# Approximate values from a learned model for known or invented materials (not first-principles results)

We ran ML-r2SCAN on Ir3Ba/a-SiO2 (remark: a learned potential made the glass) and found that its unrelaxed Wad is 1.3 J m-2.

We ran ML-r2SCAN on Ca1 Mg14 Y1 in P-6m2, No. 187 and found that its estimated bandgap energy is 0.0 eV.

When a film of Zr2Pd on β-Ga2O3(001) is calculated with ML-r2SCAN with HSE06 band edges (remark: this method failed a lab check), the Schottky barrier height for electrons is -0.1 eV.

When the interchange of one Cr atom and one Hf atom in Cr1 Hf15 in P-6m2, No. 187 (charge: 0) is calculated with ML-r2SCAN, the antisite pair formation energy (nearby sites) is 0.7 eV.

When Ca3Sn2O7 in Cm is calculated with ML-r2SCAN, the mh is 5 m0.

We ran ML-r2SCAN+D3 on a-Se0.42Ge0.24As0.16Ga0.1Te0.08 (remark: a learned potential made the glass) and found that its form. energy is -0.2 eV/atom.

We ran ML-r2SCAN+rVV10 on the Na(110)/BeO(10−10) (wurtzite type) interface (remark: this method failed a lab check) and found that its interfacial work of separation is 0.3 J m-2.

We ran ML-r2SCAN+rVV10 with HSE06 band edges on the P21/c LaTaO4(100)/R-3m CaCN2(01-12) heterojunction and found that its valence band step from CaCN2 to LaTaO4 is -1.7 eV.

When the (110) O1 S2 Tb2 surface in P21/c, No. 14 is calculated with ML-r2SCAN+rVV10, the specific surface energy is 1.1 J m-2.

When a nitrogen dopant on an oxygen site in Ca1 Cd1 Hf2 O6 in P21/m, No. 11 is calculated with ML-HSE06 (remark: further charges may be stable), the acceptor ionization energy (-/0) is 1.7 eV.

We ran ML-RPBE on the (010) surface of Th3Fe in Cmcm and found that its OH adsorption energy using the revised PBE functional of Hammer, Hansen and Nørskov is -1.8 eV.

We ran an ML model of a dielectric-dependent hybrid with spin–orbit coupling on K0.5Ag0.5Ta0.75Nb0.25O3/BiScO3 on SrSnO3(001) (remark: this method failed a lab check) and found that its conduction band step from K0.5Ag0.5Ta0.75Nb0.25O3 to BiScO3 is 0.7 eV.

We ran ML-r2SCAN on Cu3 In1 Mg2 in R-3m, No. 166 and found that its plasma energy is 6.2 eV.

When Pm1 Ru3 Te3 in P63/m, No. 176 is calculated with ML-r2SCAN (remark: 4f levels left out), the estimated bandgap energy is 0.0 eV.

When LiCaB3Te5As2 in Pmm2 is calculated with ML-r2SCAN+rVV10, the ΔHf is -0.3 eV/atom.

When Cd1 Mg2 S2 Se1 in Cmc21, No. 36 is calculated with ML-G0W0 with spin-orbit coupling, the estimated bandgap energy is 4.1 eV.

We ran ML-r2SCAN with HSE06 band edges on a plutonium self-interstitial in K4 Np1 Pu3 S8 in R-3m, No. 166 (in the growth that favours it most) (remark: further charges may be stable) and found that its midgap formation energy is 2.0 eV.

We ran ML-r2SCAN+rVV10 on the Ru(0001)/La2SiO5(−101) (X1 oxyorthosilicate type) interface (remark: this method failed a lab check) and found that its interfacial work of separation is 1.3 J m-2.

When oxygen diffusion via vacancies in Sc2O3 (scandium oxide) in Ia-3, No. 206 (ion charge: -2, path: the easiest) is calculated with ML-HSE06 on a learned potential's paths, the migration barrier Em is 0.9 eV.

When the (111) Ag1 Cu2 Y2 surface in P42/mbc, No. 135 is calculated with ML-PBEsol, the work function φ is 3.4 eV.

When a-Ge0.53Te0.23Si0.18S0.06 is calculated with an ML model of a learned potential, the ρ_mass is 4.6 g/cc.

When amorphous phosphorus silicon oxynitride (P0.52Si0.48O1.787N0.315) is calculated with ML-r2SCAN+rVV10 (remark: a learned potential made the glass), the energy of formation from the elements is -2.3 eV/atom.

We ran ML-r2SCAN+rVV10 on Mg1 Te2 Y1 in Amm2, No. 38 and found that its modulus of rigidity is 31 GPa.

When the (100) Cu5 La1 Mg7 surface in Imm2, No. 44 is calculated with ML-r2SCAN, the work function φ is 3.5 eV.